Estimates from a network trained on simulations for possibly hypothetical materials:

With an ML model of the study of adsorption in HSE06 (starting from r²SCAN's structures), we obtain for the (211) surface of Mg5Rh4In (P4/mmm) a HSE06 ΔE_ads(H) of -0.89 eV.
With ML-RPBE, we obtain for the (0001) surface of Re7CoB16 (P-6m2) an Ead of O using RPBE of -0.35 eV.
With ML-RPBE, we obtain for the (110) surface of Ga2NbSn (Fm-3m) an Ead of H using RPBE of -0.07 eV.
Calculations on the (111) surface of ZnBi3 (Fm-3m) with ML-RPBE yield an Ead of C using RPBE of 4.37 eV.
With ML-RPBE, we obtain for the (013) surface of Pa3Ru4Si4 (Immm) an Ead of O using RPBE of -2.15 eV.
With ML-RPBE, we obtain for the (110) surface of Ta4Co4Si7 (I4/mmm) an Ead of O using RPBE of -1.50 eV.
Calculations on the (101) surface of barium yttrium oxide (Pnma) with an ML model of the study of adsorption in HSE06+D4 (starting from r²SCAN's structures) yield an adsorption energy of fluorine from HSE06 with the D4 dispersion correction of -0.54 eV.
Calculations on the (010) surface of Nb4Mo2C3As3 (C2/c) with ML-r2SCAN yield a r²SCAN ΔE_ads(N) of -0.64 eV.